Approximate values from a learned model for known or invented materials:

formula	space group	theory	birefringence Δn at long wavelengths
ZrZnAg2RhF10	P-1	ML-r2SCAN shifted to the HSE06 gap	0.06
CsNaPtS2	Imm2	ML-r2SCAN+rVV10 shifted to the HSE06 gap	0.5